Machine-learning estimates, not calculations

α-quartz SiO2, extra, interstitial carbon atom beside hafnium replacing a silicon atom / ML-predicted HSE06 / complex binding energy, Hf_Si(0) + C_i(+2) → Hf_Si–C_i(+2) 0.63 eV